Provenance: each value below was estimated by a machine-learned model emulating the named method, and none was calculated or measured. Some random noise has been added.

According to ML-HSE, the neutral-interstitial binding energy for a vacancy whose nearest neighbours include four In in α-germanium with interstitial Cl attached equals about 3.44 eV.
Going by ML-r²SCAN+rVV10, the film-substrate work of separation (including relaxation, with the impurity remaining on the surface where it is more stable) for an interface holding 8.3 S atoms per square nanometre between Sn (100) and TaN (001) (rock salt type) (remark: this method has passed no lab check, and failed one on pairs that react) should be 0.8 J/m².
Q: What is the ML-r²SCAN work of separation (relaxed separated slabs minus the joined interface, per unit area, with the impurity on its preferred side) for NiAl (110) bonded to HfO2 (111) (baddeleyite type) with Cl at a dose of 8.9e14 cm^-2 in between (remark: not checked against measurements)? A: 0.2 J/m².
Using ML-r²SCAN, we find that the interfacial segregation energy for a single Fe interstitial at the boundary between Si (111) and a film of HfGe (FeB type) (remark: an idealized interface) is about -2.10 eV.
